Estimates, from a fitted model

Columns: ML-estimated formation enthalpy per atom [eV/atom]; ML-estimated Debye temperature [K]; ML-estimated melting temperature [kelvin]; ML-estimated shear modulus [GPa]; ML-estimated hardness [gigapascals]
Pt3S4 is -0.37, 257, 1391, 40, 3.91
LuMn5 [F-43m] is -0.11, 340, 1501, 61, 5.3
Ba4S9 is -1.63, 209, 1330, 14, 1.70
Co0.9Ni0.1Te1.88 is -0.25, 260, 1162, 38, 3.63
SrYO3 is -3.31, 427, 2223, 56, 6.1
Dy2Er2Br2O5 is -3.56, 283, 1986, 38, 4.40
AlPrS3 is -1.89, 352, 1522, 40, 3.62
RuGe2 is -0.27, 444, 1514, 90, 7.3
NbB12 is -0.19, 992, 2293, 200, 30.8
Li0.35Na0.35CoO2 is -1.53, 459, 1400, 53, 7.1
LaEuI2Br3 is -2.14, 146, 952, 12, 0.93
Te2Se is -0.03, 155, 655, 15, 0.91
Co2Cl5 is -0.97, 210, 640, 12, 1.65
diboron triselenide (B2Se3) is -0.23, 204, 762, 12, 3.00
Sm0.95Tb0.05NiO2.968 is -2.51, 456, 1793, 70, 9.9
MgPt3O6 is -1.09, 388, 1649, 75, 11.4
Gd8Ni5 is -0.30, 184, 1092, 20, 2.25
TiSb3 is -0.36, 273, 1164, 44, 3.48
CePt3 is -0.94, 225, 1938, 53, 4.05
IF [P21/c] is -0.85, 138, 344, 7.2, 1.07
Rb3YCl6 [Fm-3m] is -2.43, 170, 1063, 7.7, 0.50
RuC4S4 is 0.26, 201, 615, 6.7, 2.65
TmSi66 is -0.03, 575, 1447, 55, 8.7
Hf3Na3GaN6 is -1.20, 425, 1783, 75, 10.3